These calculated values have been blurred a little, so none is exact

{"compound": "HfO2", "space_group": "Pca21", "system": "nearest-neighbour pair of the Al-on-Hf substitution and one Ti atom in place of a host Hf atom", "method": "approximate HSE06", "remark": "the host may rearrange around Al_Hf–Ti_Hf(+1)", "binding energy (positive if they attract) (Al_Hf(0) + Ti_Hf(+1) → Al_Hf–Ti_Hf(+1)) [eV]": 0.56}